Re3La4 (#176) / ML-DFT-r2SCAN / cohesive energy Ec 5.69 eV/atom
KTa(PO4)2 (#164) / ML-DFT-r2SCAN / cohesive energy Ec 5.85 eV/atom
Sc4O5 (#5) / ML-DFT-r2SCAN / cohesive energy Ec 6.92 eV/atom
Y4TaIn6Ru2Pt6 (#10) / ML-DFT-r2SCAN / cohesive energy Ec 5.34 eV/atom
ZrMg4Pd (#51) / ML-DFT-r2SCAN / cohesive energy Ec 2.98 eV/atom
hexagonal Be3N2 / ML-DFT-r2SCAN / cohesive energy Ec 5.37 eV/atom
P3H12C20Se3N (#2) / ML-r²SCAN+rVV10 / cohesive energy Ec 5.21 eV/atom
BaMg2(FeO3)2 (P-1) / ML-DFT-r2SCAN / cohesive energy Ec 5.25 eV/atom
Bi2ZnF8 (#20) / ML-DFT-r2SCAN / cohesive energy Ec 3.76 eV/atom
Cs2SeTe (#44) / ML-r²SCAN+rVV10 / cohesive energy Ec 2.73 eV/atom
TiGa2Fe4Pd (F-43m) / ML-DFT-r2SCAN / cohesive energy Ec 4.32 eV/atom
Li3NbSe2S2 (Cmm2) / ML-r²SCAN+rVV10 / cohesive energy Ec 4.12 eV/atom
ZnCdSi2Sb4 (#82) / ML-DFT-r2SCAN / cohesive energy Ec 2.74 eV/atom
Ge2Bi2Se2S3 (#164) / ML-r²SCAN+rVV10 / cohesive energy Ec 3.40 eV/atom
Ga2SiO (#173) / ML-r²SCAN+rVV10 / cohesive energy Ec 4.19 eV/atom
Zr3SnO (Cmcm) / ML-DFT-r2SCAN / cohesive energy Ec 6.07 eV/atom
Ta5CdSi6Ni4P4 (R3m) / ML-DFT-r2SCAN / cohesive energy Ec 5.59 eV/atom
BaMgRh2 (#38) / ML-DFT-r2SCAN / cohesive energy Ec 3.92 eV/atom
BiSe3 (#9) / ML-r²SCAN+rVV10 / cohesive energy Ec 2.83 eV/atom
CsLi2SrBr5 (#9) / ML-r²SCAN+rVV10 / cohesive energy Ec 3.51 eV/atom
FeV2As4 (#164) / ML-r²SCAN+rVV10 / cohesive energy Ec 4.22 eV/atom
Ti12CuSi3Sb2 (#189) / ML-DFT-r2SCAN / cohesive energy Ec 4.94 eV/atom
Sr3Mg3CuGaAl (#174) / ML-DFT-r2SCAN / cohesive energy Ec 2.45 eV/atom
Sr2Ag4SnSb3 (#115) / ML-r²SCAN+rVV10 / cohesive energy Ec 3.34 eV/atom
Cs3BP2 (#14) / ML-r²SCAN+rVV10 / cohesive energy Ec 3.19 eV/atom
BeB6C (#38) / ML-DFT-r2SCAN / cohesive energy Ec 6.21 eV/atom
NiPb4 (#125) / ML-r²SCAN+rVV10 / cohesive energy Ec 3.33 eV/atom
Y3IrPd (#156) / ML-DFT-r2SCAN / cohesive energy Ec 5.51 eV/atom
Gd4PdTe2 (#62) / ML-DFT-r2SCAN / cohesive energy Ec 4.67 eV/atom
YPdRu3Au (#12) / ML-r²SCAN+rVV10 / cohesive energy Ec 5.56 eV/atom
Tm3Si7C8F2 (#115) / ML-DFT-r2SCAN / cohesive energy Ec 6.40 eV/atom
Ba5BiTe (#2) / ML-DFT-r2SCAN / cohesive energy Ec 3.10 eV/atom